Estimates for ideal, clean interfaces

ML-estimated r²SCAN+rVV10 run on Hf(0001) deposited on NbSi2(11−21) (remark: this method has passed no lab check, and failed one on pairs that react) finished: work of separation = 4.16 J m⁻²
ML-estimated r²SCAN+rVV10 run on bcc Ta(110) deposited on anti-PbCl2-type Cs2S(100) (remark: this method failed a lab check: work of separation) finished: work of separation = 0.43 J m⁻²
ML-estimated r²SCAN+rVV10 run on WC-type MoP(10-10) deposited on cubic PbSe(100) (remark: this method failed a lab check: work of separation) finished: work of separation = 1.04 J m⁻²
ML-estimated r²SCAN+rVV10 run on antifluorite Li2O(111) deposited on orthorhombic SiS2(100) finished: work of separation = 0.19 J m⁻²
ML-estimated r²SCAN+rVV10 run on Pd(111) on TiB(210) (FeB structure) (remark: this method has passed no lab check, and failed one on pairs that react) finished: work of separation = 4.84 J m⁻²
ML-estimated r²SCAN+rVV10 run on tetragonal YSi2(103) deposited on tetragonal SnO2(101) (remark: this method failed a lab check: work of separation) finished: work of separation = 2.29 J m⁻²
ML-estimated r²SCAN+rVV10 run on tetragonal FePd(001) deposited on tetragonal BaMoO4(112) (remark: this method failed a lab check: work of separation) finished: work of separation = 1.32 J m⁻²
ML-estimated r²SCAN+rVV10 run on cubic ZrRu(100) deposited on cubic K2PtCl6(110) (remark: this method failed a lab check: work of separation) finished: work of separation = 2.49 J m⁻²
ML-estimated r²SCAN+rVV10 run on hexagonal TiB2(10-11) deposited on orthorhombic BaAg2(121) finished: work of separation = 1.75 J m⁻²
ML-estimated r²SCAN+rVV10 run on Fm-3m Pd(111) on P42/mnm ZnF2(101) (remark: this method failed a lab check: work of separation) finished: work of separation = 0.84 J m⁻²
ML-estimated r²SCAN+rVV10 run on orthorhombic PtSi(011) deposited on fergusonite GdNbO4(010) (remark: this method failed a lab check: work of separation) finished: work of separation = 1.07 J m⁻²
ML-estimated r²SCAN+rVV10 run on Fm-3m Pd(110) on F-43m GaAs(111)A (remark: this method failed a lab check: work of separation) finished: work of separation = 3.06 J m⁻²
ML-estimated r²SCAN+rVV10 run on tetragonal MnIr(112) deposited on tetragonal TaMoN(001) finished: work of separation = 2.51 J m⁻²
ML-estimated r²SCAN+rVV10 run on cubic ScAl3(111) deposited on trigonal MgI2(0001) (remark: this method failed a lab check: work of separation) finished: work of separation = 0.27 J m⁻²
ML-estimated r²SCAN+rVV10 run on Y(0001) deposited on ZnWO4(010) (remark: this method failed a lab check: a work of adhesion's change between two substrates) finished: work of separation = 2.76 J m⁻²
ML-estimated r²SCAN+rVV10 run on hexagonal TaSi2(0001) deposited on bcc Li(100) finished: work of separation = 2.01 J m⁻²
ML-estimated r²SCAN+rVV10 run on rutile IrO2(100) deposited on cubic MgAg(110) finished: work of separation = 3.76 J m⁻²
ML-estimated r²SCAN+rVV10 run on SiO2(110) (I-42d) deposited on rhombohedral Sb2Te2Se(0001) finished: work of separation = 0.51 J m⁻²
ML-estimated r²SCAN+rVV10 run on tetragonal AlInAs2(100) [zincblende (110)] deposited on tetragonal MgH2(101) finished: work of separation = 0.96 J m⁻²
ML-estimated r²SCAN+rVV10 run on cubic LaMg2(111) deposited on orthorhombic Ag3Sn(100) finished: work of separation = 1.97 J m⁻²
ML-estimated r²SCAN+rVV10 run on CsCl-type YbIn(110) deposited on tetragonal CuGaS2(110) (remark: this method failed a lab check: work of separation) finished: work of separation = 1.56 J m⁻²
ML-estimated r²SCAN+rVV10 run on hexagonal Hf5Al3N(0001) deposited on zinc-blende BeTe(111)A (remark: this method failed a lab check: work of separation) finished: work of separation = 2.45 J m⁻²
ML-estimated r²SCAN+rVV10 run on monoclinic MoO2(010) deposited on tetragonal CuAl2(211) finished: work of separation = 1.86 J m⁻²
ML-estimated r²SCAN+rVV10 run on Pm-3m BaZrO3(100) on Pbca ZnSb(010) finished: work of separation = 0.56 J m⁻²
ML-estimated r²SCAN+rVV10 run on P4/nmm PbClF(001) on R-3m RbLaSe2(10-14) finished: work of separation = 0.38 J m⁻²
ML-estimated r²SCAN+rVV10 run on Pm-3m SrHg(111) on P63/mmc Pt2Si3(0001) finished: work of separation = 1.71 J m⁻²
ML-estimated r²SCAN+rVV10 run on rock-salt TbTe(100) deposited on cubic Ir3Ge7(100) finished: work of separation = 1.48 J m⁻²
ML-estimated r²SCAN+rVV10 run on P4/mmm MnAl(001) on Fm-3m ZrN(100) finished: work of separation = 2.46 J m⁻²
ML-estimated r²SCAN+rVV10 run on cubic HfB12(100) deposited on cubic RbI(100) (remark: this method failed a lab check: work of separation) finished: work of separation = 0.65 J m⁻²
ML-estimated r²SCAN+rVV10 run on Fm-3m Cu(110) on Im-3m Li(110) finished: work of separation = 2.2 J m⁻²
ML-estimated r²SCAN+rVV10 run on orthorhombic LaScO3(100) deposited on double perovskite Ca3WO6(010) finished: work of separation = 2.72 J m⁻²
ML-estimated r²SCAN+rVV10 run on Pt3Sn(111) deposited on W5Si3(101) (remark: this method has passed no lab check, and failed one on pairs that react) finished: work of separation = 3.65 J m⁻²